At the ML-r²SCAN level, Sr₅Se₄O in Immm (300 K) shows a lattice thermal conductivity of 4.2 W/(m K).

At the ML-r²SCAN level, Sr₃CoRu₂O₉ in P3̄m1 (300 K) shows a lattice thermal conductivity of 4.9 W/(m K).

At the ML-r2SCAN+rVV10 level, InAgSnSe₂S₂ in P3̄m1 (300 K) shows a lattice thermal conductivity of 1.42 W/(m K).

At the ML-r²SCAN level, spinel ZnCo₂S₄ (300 K) shows a lattice thermal conductivity of 28.4 W/(m K).

According to ML-r²SCAN, Sn₂O(PO₄)₂ in P1̄ (300 K) has a lattice thermal conductivity of 2.58 W/(m K).

According to ML-r²SCAN, LaBiV₂O₈ in I4̄m2 (300 K) has a lattice thermal conductivity of 1.70 W/(m K).

According to ML-r2SCAN+rVV10, Na₃NbTe₄ in P4̄3m (300 K) has a lattice thermal conductivity of 0.50 W/(m K).

According to ML-r2SCAN+U, Sr2Fe2Pd4O13 in C2/m (at 300 K) has a lattice thermal conductivity of 11.0 W/(m K).

According to ML-r2SCAN+rVV10, cesium chloride (CsCl) in Fm3̄m (300 K) has a lattice thermal conductivity of 1.99 W/(m K).

At the ML-r2SCAN+rVV10 level, Rb₃HgRu₃Cl₁₉ in P1̄ (300 K) shows a lattice thermal conductivity of 0.41 W/(m K).

According to ML-r²SCAN, SrCu₃O₄ in Cmmm (300 K) has a lattice thermal conductivity of 6.5 W/(m K).

At the ML-r2SCAN+rVV10 level, La₃Te₉As₅ in Fdd2 (300 K) shows a lattice thermal conductivity of 0.57 W/(m K).

At the ML-r2SCAN+U level, K₃BiO₃ in C2/m (300 K) shows a lattice thermal conductivity of 1.17 W/(m K).

According to ML-r²SCAN, Ta₆Nb₃InB₂O₂₇ in Cmc2₁ (300 K) has a lattice thermal conductivity of 2.71 W/(m K).

According to ML-r²SCAN, BaCa₂P₂O₈ in P1 (300 K) has a lattice thermal conductivity of 1.37 W/(m K).

At the ML-r²SCAN level, MgBe15Zn2N12 in Pbcn (at 300 K) shows a lattice thermal conductivity of 9.6 W/(m K).